Estimates from a network trained on simulations for known or invented materials (not first-principles results)

crystal & space group & case & functional & energy cost of swapping two nearby atoms [eV] \\
\hline
ordered Li₀.₅Na₀.₅Mg & Fm3̄m & interchange of one Li atom and one Mg atom, charge: 0 & ML-r2SCAN meta-GGA & 0.07 \\
Au₂Ir₂CoZnHf₂ & Fm3̄m & interchange of one Hf atom and one Au atom, charge: 0 & ML-r2SCAN meta-GGA & 1.30 \\
CdBa₂TeO₆ & R3̄ & interchange of one Te atom and one Ba atom, charge: 0 & ML-r2SCAN meta-GGA & 5.06 \\
Ca₄P₇AuS₇ & Pmn2₁ & interchange of one P atom and one S atom, charge: 0 & ML-r2SCAN meta-GGA & 2.89 \\
beryllium diphosphide (BeP₂) & I4₁/a & interchange of one P atom and one Be atom, charge: 0 & ML-r2SCAN meta-GGA & 2.96 \\
TiW & Fd-3m & Ti and W on each other's sites, charge: 0 & ML-r2SCAN meta-GGA & -0.11 \\
Ga₂V₃ZrC₂ & P3m1 & interchange of one V atom and one Zr atom, charge: 0 & ML-r2SCAN meta-GGA & 0.21 \\
Ga₄ZnSe₅ & P3̄m1 & interchange of one Ga atom and one Zn atom, charge: 0 & ML-r²SCAN+rVV10 & 0.67 \\
Bi₃GdO₄Cl₄ & Pmm2 & interchange of one Gd atom and one O atom, charge: 0 & ML-r2SCAN meta-GGA & 8.70 \\
Zn₂CuO₃ & P2/m & interchange of one Zn atom and one Cu atom, charge: 0 & ML-r2SCAN meta-GGA & 0.35 \\
Sr₆Ti₁₆P₉Ir₂O₁₅ & P3̄m1 & interchange of one Sr atom and one Ti atom, charge: 0 & ML-r2SCAN meta-GGA & 3.39 \\
Ga3C & P-4m2 & C and Ga on each other's sites, charge: 0 & ML-r2SCAN meta-GGA & 2.78 \\
LaCaRbCl₆ & P3̄1c & interchange of one Ca atom and one La atom, charge: 0 & ML-r²SCAN+rVV10 & 0.29 \\
Ca₂OSe & Pmmm & interchange of one Se atom and one Ca atom, charge: 0 & ML-r2SCAN meta-GGA & 8.30 \\
Pt₆RhGe & Fmmm & interchange of one Rh atom and one Ge atom, charge: 0 & ML-r2SCAN meta-GGA & 0.03 \\
Al₂MnCr₂Os & P4mm & interchange of one Mn atom and one Os atom, charge: 0 & ML-r2SCAN meta-GGA & -0.21 \\
Nd₃NSe₃ & Pnma & interchange of one Se atom and one Nd atom, charge: 0 & ML-r2SCAN meta-GGA & 6.46 \\
AlTlO₃ & P6₃/mmc & interchange of one Tl atom and one Al atom, charge: 0 & ML-r2SCAN meta-GGA & 1.96 \\
double perovskite IrNiSr₂O₆ & P2₁/c & interchange of one Ir atom and one Ni atom, charge: 0 & ML-r²SCAN+U & 2.76 \\
double perovskite barium indium niobate & - & interchange of one In atom and one Nb atom, charge: 0 & ML-r2SCAN meta-GGA & 0.95 \\
Sn₂Al₄GeSb₃As₅ & P6̄2m & interchange of one As atom and one Sb atom, charge: 0 & ML-r²SCAN+rVV10 & -0.19 \\
Ti4Cu2O & Fd-3m & Cu and Ti on each other's sites, charge: 0 & ML-r2SCAN meta-GGA & 1.38 \\
Tm5Zr5Al3Ga3 & Pnma & Ga and Zr on each other's sites, charge: 0 & ML-r2SCAN meta-GGA & 1.19 \\
dibarium ferrite (Ba₂Fe₂O₅) & Pnma & interchange of one Ba atom and one Fe atom, charge: 0 & ML-r²SCAN+U & 3.62 \\